Estimated by a model fitted to DFT

{"compound": "WC-type TaN", "system": "migration of the Fe_{N}–V_{N} pair", "method": "ML-estimated DFT (r2SCAN)", "migration barrier [eV]": 4.73}
{"compound": "diamond-cubic C", "system": "Se interstitial migration, charge state +1", "method": "ML-estimated DFT (r2SCAN)", "migration barrier [eV]": 4.65}
{"compound": "α-quartz SiO2", "space_group": "P3221", "system": "N–Be complex (NO–BeSi)", "method": "ML-predicted hybrid DFT (HSE06)", "Eb (positive if bound) for Be_{Si}[0] + N_{O}[+1] -> (Be_{Si}-N_{O})[+1] [eV]": 3.59}
{"compound": "4H-SiC", "space_group": "P63mc", "system": "Ru on Si's site next to interstitial Co", "method": "ML-hybrid DFT (HSE06)", "remark": "shallow levels aren't counted", "(+1/0) CTL above the VBM [eV]": 1.61}